Rough figures, taken from calculations and perturbed at random.

Using approximate PBE0, we find that the binding energy E_b for (Ga_Hf–N_O)^{••••••} from Ga_Hf^{•} + N_O^{•••••} (isolated defects minus complex) for Ga on Hf's site next to N on O's site in HfZrO4 (Pc, an ordered alloy) (remark: Ga_Hf–N_O(+6) may not be converged; the host may rearrange around Ga_Hf(+1); the host may rearrange around N_O(+5); N_O(+5) may not be converged) is about 1.9 eV.
For the Nb_Hf–N_i complex in monoclinic HfO2 (#14) (remark: Nb_Hf–N_i(-2) can rearrange into a lower defect; Nb_Hf–N_i can rearrange into a lower defect; N_i(-3) can rearrange into a lower defect; the host may rearrange around N_i(-3); N_i can rearrange into a lower defect), the binding energy E_b for (Nb_Hf–N_i)′′ from Nb_Hf^{•} + N_i′′′ (isolated defects minus complex) at the approximate PBE0 level of theory is about 1.4 eV.
Turning to C on Al's site next to Mg on Al's site in α-Al2O3 (R-3c), the approximate hybrid DFT (HSE06) binding energy E_b for (C_Al–Mg_Al)^{••} from C_Al^{••} + Mg_Al^{×} (isolated defects minus complex) amounts to about 1.2 eV.
When the Al_Zr–Sr_Zr complex in monoclinic ZrO2 (#14) (remark: the host may rearrange around Al_Zr–Sr_Zr(0); the host may rearrange around Sr_Zr(0)) is treated with approximate PBE0, the binding energy E_b for (Al_Zr–Sr_Zr)^{×} from Al_Zr^{×} + Sr_Zr^{×} (isolated defects minus complex) is 1.42 eV.
Q: What is the approximate hybrid DFT (HSE06) binding energy E_b for (Mn_Ga–Vac_Ga)^{••} from Mn_Ga^{•} + Vac_Ga^{•} (isolated defects minus complex) for the Mn_Ga–Vac_Ga complex in hexagonal GaN? A: 0.27 eV.
The approximate hybrid DFT (HSE06) value of the binding energy E_b for (Zr_Y–H_i)′ from Zr_Y^{×} + H_i′ (isolated defects minus complex) for the Zr_Y–H_i complex in C-type Y2O3 is about 0.21 eV.
The short answer is that the approximate hybrid DFT (HSE06) binding energy E_b for Fermi energy at the valence band edge (isolated defects minus complex) for N on Si's site next to S on Si's site in diamond cubic Si (Fd-3m) is 1.96 eV.
For a system consisting of the N_O–N_O complex in indium gallium zinc oxide (InGaZnO4) (#10, ordered alloy), the approximate hybrid DFT (HSE06) binding energy E_b for (N_O–N_O)^{•} from N_O^{×} + N_O^{•} (isolated defects minus complex) is 1.71 eV.
[approximate hybrid DFT (HSE06)] The binding energy E_b for Fermi energy at the conduction band edge (isolated defects minus complex) for the Ca_Y–Vac_O complex in cubic Y2O3 is about -0.17 eV.
The binding energy E_b for Fermi energy at mid-gap (isolated defects minus complex) for the B_Si–K_i complex in low quartz (SiO2), according to approximate hybrid DFT (HSE06), is 0.9 eV.
[approximate hybrid DFT (HSE06)] The binding energy E_b for (Ca_Al–Vac_O)^{••} from Ca_Al^{×} + Vac_O^{••} (isolated defects minus complex) for the Ca_Al–Vac_O complex in sapphire (Al2O3) is 1.45 eV.
For Mg on In's site next to a vacancy of In in bixbyite In2O3 (Ia-3) (remark: the host may rearrange around Mg_In–v_In(+1); the host may rearrange around v_In(+1)), the binding energy E_b for (Mg_In–Vac_In)^{•} from Mg_In^{×} + Vac_In^{•} (isolated defects minus complex) expected from approximate DFT (r2SCAN) is about 0.82 eV.
The predicted binding energy E_b for (Nb_Zr–Si_Zr)^{×} from Nb_Zr^{×} + Si_Zr^{×} (isolated defects minus complex) for the Nb_Zr–Si_Zr complex in monoclinic ZrO2 (#14), using approximate DFT (r2SCAN), is -0.1 eV.
Checked the approximate PBE0 binding energy E_b for (S_N–Vac_N)^{•••} from S_N^{•} + Vac_N^{••} (isolated defects minus complex) for the S_N–Vac_N complex in wurtzite AlN (#186) and got -0.8 eV.
Approximate hybrid DFT (HSE06) | B on Mg's site next to a vacancy of Mg in MgO (Fm-3m) | binding energy E_b for (B_Mg–Vac_Mg)^{••} from B_Mg^{•} + Vac_Mg^{•} (isolated defects minus complex) | 0.73 eV
For the C_O–Fe_Ga complex in β-Ga2O3 (remark: the host may rearrange around C_O–Fe_Ga(+6); C_O–Fe_Ga(+6) may not be converged; C_O(+5) may not be converged), approximate DFT (r2SCAN) gives the binding energy E_b for (C_O–Fe_Ga)^{••••••} from C_O^{•••••} + Fe_Ga^{•} (isolated defects minus complex) as about 1.00 eV.
Our approximate hybrid DFT (HSE06) estimate of the binding energy E_b for Fermi energy at mid-gap (isolated defects minus complex) for W on Hf's site next to a vacancy of Hf in monoclinic HfO2 (P21/c) (remark: W_Hf–v_Hf can rearrange into a lower defect; v_Hf(-4) may not be converged) is about 2.27 eV.
The table lists the approximate DFT (r2SCAN) binding energy E_b for (Al_Si–H_i)^{×} from Al_Si′ + H_i^{•} (isolated defects minus complex) for the Al_Si–H_i complex in hafnon (HfSiO4) as about 0.32 eV.
